crystal  space group  system  theory  remark  result
amorphous 46.7TiO₂·42.2SiO₂·11.1Y₂O₃  -  -  ML-r²SCAN  a learned potential made the glass  predicted electronic band gap taking tail states into account 3.20 eV
aluminum nitride  #186  aluminum-site silicon (Si(Al))  an ML model of the study of a defect (r2SCAN, against HSE06's band edges)  further charges may be stable  E_f(defect) at E_F = (E_V + E_C)/2 for the most favorable chemical potentials -0.48 eV
PdNbS₃ (001) surface  #51  -  ML-r2SCAN+rVV10  -  workfunction 5.91 eV
amorphous 76.5SiO₂·16.7B₂O₃·6.8Y₂O₃  -  -  ML-r2SCAN with HSE06's shift  a learned potential made the glass; this method failed a lab check  predicted optical band gap E_g from the Tauc plot 6.89 eV
a-(HfO₂)₀.₇₆₈(ZrO₂)₀.₁₈₂(SiO₂)₀.₀₄(Lu₂O₃)₀.₀₁  -  -  ML-r2SCAN with HSE06's shift  a learned potential made the glass; this method failed a lab check  predicted optical band gap E_g from the Tauc plot 5.36 eV
SrLu2S4  Pnma  S vacancy, in the growth that favours it most  ML-r2SCAN with HSE06 band edges  further charges may be stable  energy of defect formation with the Fermi level at the gap centre -0.05 eV
Mn5VSn3O18  Cm  -  ML-r2SCAN+U  -  conduction-band effective mass 3.6 m₀
AgLi₅Se₃ (010) surface  #15  -  ML-r²SCAN  -  surface formation energy 0.39 J m⁻²
SnLi₂GeS₄  #121  -  ML-HSE06  -  predicted band-gap energy 2.42 eV
titanium disilicide (010) [Cmcm]/cubic strontium titanate (100)  -  -  ML-r2SCAN+rVV10 with HSE06 band edges  this method failed a lab check  electron injection barrier 0.30 eV
tetragonal CoPt(101)/rhombohedral gallium oxide (0001) interface  -  -  ML-r2SCAN+rVV10  this method failed a lab check  work of separation W_sep 1.56 J m⁻²
calcium metagermanate (010) surface  #2  -  ML-r²SCAN  -  E_ads(H) from r2SCAN 1.01 eV
YZrSc7AsS9  P2/m  -  ML-r²SCAN  without LO-TO splitting  top zone-centre optical mode 353 cm^-1
Ni₃Hf₂SrSe₈  #166  -  ML-r²SCAN  -  plasma energy 0.91 eV
Zn₂Ni₂₀FeB₆  #115  -  ML-r²SCAN  -  formation enthalpy -0.24 eV/atom
SrCeRb₂S₄  #10  -  ML-r2SCAN+rVV10  -  predicted band-gap energy 1.20 eV